Ca$_{3}$Co (space group No. 63) by ML-r2SCAN+rVV10 → width of hyperbolic range 0.000 eV
Hf$_{2}$TaC$_{3}$ (space group No. 62) by ML-DFT-r2SCAN → width of hyperbolic range 0.000 eV
LiMnSe$_{2}$ (space group No. 60) by ML-DFT-r2SCAN → width of hyperbolic range 0.000 eV
ScMg2Fe3 (space group P-3m1) by ML-DFT-r2SCAN → width of hyperbolic range 0.000 eV
Hf$_{8}$C$_{2}$O (space group No. 12) by ML-DFT-r2SCAN → width of hyperbolic range 0.000 eV
RhPdGe$_{4}$ (space group No. 174) by ML-DFT-r2SCAN → width of hyperbolic range 0.000 eV
NiMg$_{2}$Sn$_{4}$ (space group No. 166) by ML-DFT-r2SCAN → width of hyperbolic range 0.000 eV
Hf$_{2}$MnNi$_{2}$Se$_{7}$ (space group No. 63) by ML-r2SCAN+rVV10 → width of hyperbolic range 0.031 eV
MgPd$_{5}$Au$_{6}$ (space group No. 164) by ML-DFT-r2SCAN → width of hyperbolic range 0.000 eV
CaMnZnGaAu$_{6}$ (space group No. 30) by ML-DFT-r2SCAN → width of hyperbolic range 0.000 eV
Sr2Ca2NiSn8 (space group Pmm2) by ML-DFT-r2SCAN → width of hyperbolic range 0.000 eV
V$_{4}$W (space group No. 166) by ML-DFT-r2SCAN → width of hyperbolic range 0.000 eV
Sc6Cu5Zn (space group Cmmm) by ML-DFT-r2SCAN → width of hyperbolic range 0.000 eV
Ca$_{3}$In (space group No. 6) by ML-DFT-r2SCAN → width of hyperbolic range 0.000 eV
Ba$_{3}$MgV$_{8}$ (space group No. 160) by ML-DFT-r2SCAN → width of hyperbolic range 0.000 eV
SrPd$_{4}$Rh$_{2}$ (space group No. 65) by ML-DFT-r2SCAN → width of hyperbolic range 0.000 eV
YZrLi$_{2}$ (space group No. 123) by ML-DFT-r2SCAN → width of hyperbolic range 0.000 eV
Lu$_{5}$ZrN$_{6}$ (space group No. 12) by ML-DFT-r2SCAN → width of hyperbolic range 0.000 eV
Tb$_{3}$NiRh$_{6}$Pt$_{2}$ (space group No. 166) by ML-DFT-r2SCAN → width of hyperbolic range 0.000 eV
Ca$_{3}$In$_{3}$Pd$_{2}$Au (space group No. 111) by ML-r2SCAN+rVV10 → width of hyperbolic range 0.000 eV
La$_{2}$Y$_{5}$Sc$_{3}$Co$_{2}$Ni$_{7}$ (space group No. 166) by ML-DFT-r2SCAN → width of hyperbolic range 0.000 eV
Co$_{2}$BC (space group No. 38) by ML-DFT-r2SCAN → width of hyperbolic range 0.000 eV
Pd5Bi (space group C2/m) by ML-DFT-r2SCAN → width of hyperbolic range 0.000 eV
Ba$_{2}$IrZnSn$_{2}$ (space group No. 187) by ML-DFT-r2SCAN → width of hyperbolic range 0.098 eV
TaPd$_{2}$Se$_{4}$ (space group No. 55) by ML-r2SCAN+rVV10 → width of hyperbolic range 0.013 eV
HfCuSiP (space group R3m) by ML-DFT-r2SCAN → width of hyperbolic range 0.000 eV
Y$_{3}$NbSb$_{5}$ (space group No. 193) by ML-r2SCAN+rVV10 → width of hyperbolic range 0.000 eV
Er3U2Sb2As2Se3 (space group P4/mmm) by ML-DFT-r2SCAN → width of hyperbolic range 0.129 eV
Sr$_{3}$Ti$_{2}$CoGe$_{3}$Au$_{9}$ (space group No. 194) by ML-DFT-r2SCAN → width of hyperbolic range 0.000 eV
LaMgAg2Au4 (space group R-3m) by ML-DFT-r2SCAN → width of hyperbolic range 0.000 eV
Sr2Ga3Si4 (space group Cmce) by ML-DFT-r2SCAN → width of hyperbolic range 0.000 eV
InTa$_{3}$S$_{6}$ (space group No. 87) by ML-DFT-r2SCAN → width of hyperbolic range 0.266 eV